These calculated values have been blurred a little, so none is exact.

In this work, the charge-state transition level (0/-) referenced to the VBM for substitutional beryllium neighboring substitutional oxygen in diamond (carbon) at the approximate HSE06 hybrid DFT level is about 2.72 eV.
The charge-state transition level (0/-) referenced to the VBM for a substitutional fluorine impurity at the oxygen site neighboring a substitutional titanium impurity at the hafnium site in polar orthorhombic hafnium oxide (Pca2₁, orthorhombic), according to approximate r2SCAN meta-GGA, is about 4.14 eV.
Within approximate r2SCAN meta-GGA, the charge-state transition level (4+/2+) referenced to the VBM for a substitutional lithium impurity at the zinc site neighboring a substitutional nitrogen impurity at the oxygen site in B4 zinc oxide (remark: the host may rearrange around Li_Zn–N_O(+4); the host may rearrange around Li_Zn–N_O(+2)) comes to about -1.06 eV.
For a system consisting of Be on Ga's site next to a vacancy of Ga in zinc-blende GaSb (F-43m) (remark: at or just beyond a band edge in HSE06), the approximate HSE06 hybrid DFT charge-state transition level (3-/4-) referenced to the VBM is 1.30 eV.
For reference, the approximate r2SCAN meta-GGA charge-state transition level (2+/0) referenced to the VBM for a substitutional carbon impurity at the nitrogen site neighboring a substitutional carbon impurity at the nitrogen site in w-aluminum nitride is about 0.49 eV.
Here the charge-state transition level (6+/4+) referenced to the VBM for a substitutional nitrogen impurity at the oxygen site neighboring a substitutional yttrium impurity at the zirconium site in ordered Hf₀.₅Zr₀.₅O₂ (Pc, monoclinic, atomically ordered alloy) (remark: the host may rearrange around N_O–Y_Zr(+6); N_O–Y_Zr(+6) may not be converged; the host may rearrange around N_O–Y_Zr(+4); N_O–Y_Zr(+4) may not be converged) is given by approximate r2SCAN meta-GGA as about -0.05 eV.
Based on approximate PBE0, the charge-state transition level (+/0) referenced to the VBM for a substitutional gallium impurity at the hafnium site in ordered Hf₀.₅Zr₀.₅O₂ (Pc, monoclinic, atomically ordered alloy) (remark: the host may rearrange around Ga_Hf(+1)) is estimated at 0.60 eV.
Approximate PBE0 | a substitutional aluminum impurity at the silicon site neighboring a substitutional phosphorus impurity at the silicon site in hafnon (hafnium silicate) | charge-state transition level (+/0) referenced to the VBM | about 0.25 eV
Modelling an oxygen-site vacancy neighboring hydrogen at an interstitial site in ordered Hf₀.₅Zr₀.₅O₂ (Pc, monoclinic, atomically ordered alloy) (remark: the atom fills the vacancy) with approximate r2SCAN meta-GGA, one finds that the charge-state transition level (+/-) referenced to the VBM is about 3.9 eV.
The approximate r2SCAN meta-GGA number for the charge-state transition level (-/2-) referenced to the VBM of La on Ca's site next to La on Ca's site in CaF2 (Fm-3m) (remark: the host may rearrange around La_Ca–La_Ca(-1); the host may rearrange around La_Ca–La_Ca(-2)) is 8.98 eV.
The approximate r2SCAN meta-GGA charge-state transition level (+/0) referenced to the VBM for a substitutional fluorine impurity at the carbon site neighboring a substitutional phosphorus impurity at the silicon site in 4H-silicon carbide (P6₃mc, hexagonal) is 2.5 eV.
Here the charge-state transition level (3+/2+) referenced to the VBM for a substitutional nitrogen impurity at the oxygen site neighboring a substitutional yttrium impurity at the germanium site in quartz-type germanium dioxide (remark: N_O–Y_Ge(+3) can rearrange into a lower defect; N_O–Y_Ge(+3) may not be converged; N_O–Y_Ge can rearrange into a lower defect; the host may rearrange around N_O–Y_Ge(+2); a lower state of N_O–Y_Ge(+3) may be missing) is given by approximate PBE0 as about 0.46 eV.
The predicted charge-state transition level (-/2-) referenced to the VBM for a substitutional zinc impurity at the aluminum site neighboring an aluminum-site vacancy in wurtzite aluminum nitride (P6₃mc, hexagonal) (remark: Zn_Al–v_Al can rearrange into a lower defect), using approximate HSE06 hybrid DFT, is 2.3 eV.
The short answer is that the approximate PBE0 charge-state transition level (+/0) referenced to the VBM for a substitutional silicon impurity at the hafnium site neighboring a substitutional silicon impurity at the hafnium site in ordered Hf₀.₅Zr₀.₅O₂ (Pc, monoclinic, atomically ordered alloy) is 1.58 eV.
Question: For a substitutional germanium impurity at the aluminum site neighboring a nitrogen-site vacancy in wurtzite aluminum nitride, what is the charge-state transition level (+/0) referenced to the VBM in approximate HSE06 hybrid DFT? Answer: 2.94 eV.
With approximate r2SCAN meta-GGA, the charge-state transition level (0/-) referenced to the VBM for Si on Al's site next to interstitial H in α-Al2O3 (R-3c) is 5.4 eV.
